Machine-learning estimates, not calculations

At the ML-HSE06 level, a vacancy–Ni defect pair (v$_{Hf}$–Ni$_{Hf}$) in monoclinic hafnium oxide (remark: shallow levels aren't counted) shows a (−/2−) charge transition level above the VBM of 1.78 eV. According to surrogate HSE06, a K–C defect pair (K$_{i}$–C$_{O}$) in C-type scandium oxide (remark: shallow levels aren't counted) has a (2+/+) charge transition level above the VBM of 2.72 eV. At the surrogate HSE06 level, a C–Cl defect pair (C$_{i}$–Cl$_{Se}$) in zinc-blende ZnSe (F-43m) (remark: shallow levels aren't counted) shows a (2+/+) charge transition level above the VBM of 0.08 eV. According to surrogate HSE06, Mg on Hf's site next to interstitial Fe in HfZrO4 (Pc) (an ordered alloy) (remark: shallow levels aren't counted) has a (2+/+) charge transition level above the VBM of 1.25 eV.